Machine-learning estimates, not calculations

Task: estimate the ML-estimated DFT-r2SCAN result for Mo migration by the interstitial mechanism in Ga2O3 [C2/m] (β-phase, charge +6).
Answer: migration barrier 2.03 eV

Q: What does estimated DFT-HSE06 give for the Zn_Al-P_Al complex in alpha-Al₂O₃ [R-3c] (remark: shallow levels aren't counted)?
A: The transition level ε(+/2+) measured down from the CBM is 7.92 eV.

Q: What does surrogate DFT-r2SCAN give for diffusion of interstitial As in diamond-cubic C (+1 charge state)?
A: The migration barrier is 4.19 eV.

Q: What does ML-estimated DFT-HSE06 give for the Sn_Hf-N_O complex in monoclinic HfO₂?
A: The binding energy (N_O (q = -1) + Sn_Hf (q = -2) -> (N_O–Sn_Hf) (q = -3), > 0 is attractive) is -0.6 eV.

Q: What does ML-predicted DFT-HSE06 give for the Nb_Ti-Ba_Ti complex in rutile TiO₂ [P4₂/mnm]?
A: The binding energy (Ba_Ti (q = +1) + Nb_Ti (q = +1) -> (Ba_Ti–Nb_Ti) (q = +2), > 0 is attractive) is 0.03 eV.

Task: estimate the ML-DFT-HSE06 result for the Cᵢ-V_Ge complex in Ge (remark: shallow levels aren't counted).
Answer: transition level ε(0/+) measured from the VBM 0.07 eV

Task: estimate the ML-DFT-r2SCAN result for C migration by the vacancy mechanism in ZrO2 [P21/c] (monoclinic, on O's site, paired with a vacancy of O, charge +2).
Answer: migration barrier 2.21 eV

Task: estimate the estimated DFT-HSE06 result for the Feᵢ-Ga_Si complex in 4H-SiC.
Answer: binding energy (Ga_Si (q = -1) + Feᵢ (q = 0) -> (Ga_Si–Feᵢ) (q = -1), > 0 is attractive) 0.13 eV

Task: estimate the ML-estimated DFT-HSE06 result for Ga on B's site next to interstitial Mn in BN [F-43m].
Answer: binding energy (neutral defects, > 0 is attractive) 0.73 eV

Task: estimate the ML-DFT-HSE06 result for Sn on Zn's site next to Y on Ga's site in InGaZnO4 [P2/m] (an ordered alloy).
Answer: binding energy (Sn_Zn (q = +2) + Y_Ga (q = 0) -> (Sn_Zn–Y_Ga) (q = +2), > 0 is attractive) 0.06 eV

Q: What does ML-DFT-HSE06 give for P on O's site next to Y on La's site in hexagonal La2O3 [P-3m1] (remark: shallow levels aren't counted)?
A: The transition level ε(-/+) measured from the VBM is 2.76 eV.

Task: estimate the ML-estimated DFT-r2SCAN result for P migration by the interstitial mechanism in GaSb [F-43m] (zinc-blende, charge -1).
Answer: migration barrier 0.82 eV

Q: What does ML-DFT-r2SCAN give for Be migration by the vacancy mechanism in CoSi2 [Fm-3m] (fluorite-type, on Co's site, paired with a vacancy of Co)?
A: The migration barrier is 2.66 eV.

Q: What does estimated DFT-r2SCAN give for Mn migration by the vacancy mechanism in Ti [P63/mmc] (hcp, on Ti's site, paired with a vacancy of Ti)?
A: The migration barrier is 0.7 eV.

Q: What does ML-estimated DFT-r2SCAN give for N-vacancy-assisted migration of N-site Sn in rock-salt ZrN?
A: The migration barrier is 3.98 eV.

Q: What does ML-estimated DFT-HSE06 give for the V_Zr-In_Si complex in zircon-type ZrSiO₄ (remark: shallow levels aren't counted)?
A: The transition level ε(3-/-) measured from the VBM is 2.01 eV.